# Output of a DFT surrogate for real and hypothetical materials (not first-principles results)

- Fe₂Ni₂Ir₂PdRh (Pmmn), (012)-oriented surface: ML-r²SCAN workfunction 4.72 eV
- FeCo₆In₃ (P2₁/m), (100)-oriented surface: ML-r²SCAN workfunction 4.25 eV